{"formula": "iridium trifluoride", "sg": "R-3c, #167", "case": "H at an interstitial site, in the growth that favours it most", "xc": "ML-r2SCAN with HSE06 band edges", "remark": "further charges may be stable", "defect formation enthalpy with the Fermi energy at midgap [eV]": 2.3}
{"formula": "HgZn4Te4S", "sg": "Imm2", "case": "Co on Zn's site, in the growth that favours it most", "xc": "ML-r2SCAN with HSE06 band edges", "remark": "further charges may be stable", "defect formation enthalpy with the Fermi energy at midgap [eV]": 0.3}
{"formula": "PrCd(110) grown on SrNb4O6(001)", "xc": "ML-r2SCAN+rVV10", "remark": "this method failed a lab check", "work of separation W_sep [J/m^2]": 1.7}
{"formula": "Ca4Sb2O(001) covered by LaNi2(111)", "xc": "ML-r2SCAN+rVV10 with HSE06 band edges", "remark": "this method failed a lab check", "Schottky barrier to the conduction band [eV]": 0.2}